Surrogate-model predictions

Formula	Method	Remark	Work of separation [J/m²]
film of orthorhombic Si₂N₂O(110) on hexagonal AlN(10-10)	ML-r2SCAN+rVV10	-	2
film of hexagonal V₂AlC(0001) on cubic CsCl(100)	ML-r2SCAN+rVV10	this method failed a lab check: work of separation	0.9
R-3m RbLaO2(10-14) on Fm-3m KF(100)	ML-r2SCAN+rVV10	-	0.7
film of orthorhombic Cu₃Sn(001) on trigonal Sb₂Te(0001)	ML-r2SCAN+rVV10	-	0.7
film of fcc Au(110) on tetragonal PbTiO₃(210)	ML-r2SCAN+rVV10	this method failed a lab check: work of separation	1
film of bcc Ta(100) on tetragonal SrHBr(001)	ML-r2SCAN+rVV10	this method failed a lab check: work of separation	0.5
film of monoclinic Zn₂V₂O₇(110) on tetragonal SrS₂(112)	ML-r2SCAN+rVV10	-	0.9
film of cubic YPt₃(100) on orthorhombic Sr₂PdO₃(001)	ML-r2SCAN+rVV10	this method failed a lab check: work of separation	1.7
film of hexagonal Ti₂GaC(0001) on HfO₂(010) (Pbca)	ML-r2SCAN+rVV10	this method failed a lab check: work of separation	3.3
film of orthorhombic Cu₂GeTe₃(101) on orthorhombic CaSO₄(001)	ML-r2SCAN+rVV10	this method failed a lab check: work of separation	0.3
film of cubic Nb₃Ge(100) on cubic Rb₂TeCl₆(100)	ML-r2SCAN+rVV10	this method failed a lab check: work of separation	0.6
film of orthorhombic BaPd(010) on hexagonal Dy(10-10)	ML-r2SCAN+rVV10	-	1.2
film of C15 ZrW₂(111) on trigonal MgI₂(0001)	ML-r2SCAN+rVV10	this method failed a lab check: work of separation	0.6
P42/mnm Ti2N(110) on P42/nmc ZrO2(101)	ML-r2SCAN+rVV10	this method failed a lab check: work of separation	2.4
I4/mcm CoSn2(101) on P42/mnm TaO2(100)	ML-r2SCAN+rVV10	-	0.9
film of monoclinic Ta₂Te₃(20-1) on rhombohedral PtTe(0001)	ML-r2SCAN+rVV10	-	0.4
film of tetragonal MgH₂(110) on rhombohedral GeTe(11-20)	ML-r2SCAN+rVV10	-	0.4
film of cubic CoSi₂(110) on rhombohedral NiBr₂(0001)	ML-r2SCAN+rVV10	this method failed a lab check: work of separation	0.4
film of orthorhombic BaPdS₂(110) on hexagonal ZnO(0001)A	ML-r2SCAN+rVV10	-	1.2
P63/mmc InSe(0001) on P-3m1 SrMg2Sb2(0001)	ML-r2SCAN+rVV10	-	0.3
film of tetragonal CuAl₂(101) on tetragonal PaAs₂(001)	ML-r2SCAN+rVV10	-	1.5
Fd-3m YRh2(111) on R-3m Ge4As2Te7(0001)	ML-r2SCAN+rVV10	this method failed a lab check: work of separation	2.1
film of hexagonal Ti₅Si₃(0001) on cubic AlP(111)A	ML-r2SCAN+rVV10	this method failed a lab check: work of separation	2.7
Pb(001) in contact with VSi-terminated V₃Si(001)	ML-r2SCAN+rVV10	this method has passed no lab check, and failed one on pairs that react	2
film of orthorhombic Ta₅B₆(010) on tetragonal Zr₂Si(001)	ML-r2SCAN+rVV10	-	4.7
film of rhombohedral Ni₃C(10-14) on monoclinic Y₂GeO₅(20-1)	ML-r2SCAN+rVV10	this method failed a lab check: work of separation	1.4
film of cubic LaRu₂(100) on monoclinic NbSb₂(20-1)	ML-r2SCAN+rVV10	-	2.6
film of fcc Al(110) on orthorhombic Sr₃GeO(010)	ML-r2SCAN+rVV10	this method failed a lab check: work of separation	1.4
film of hexagonal YCuO₂(11-20) on tetragonal AgIn₅Se₈(001)	ML-r2SCAN+rVV10	-	0.7
film of hexagonal Hf(0001) on tetragonal NbPd₃(112)	ML-r2SCAN+rVV10	-	4.4
film of rock-salt InTe(100) on tetragonal Ba₂ZnN₂(001)	ML-r2SCAN+rVV10	this method failed a lab check: work of separation	0.8
P63/mmc PtSn(10-10) on Pnma IrSi(101)	ML-r2SCAN+rVV10	-	2.2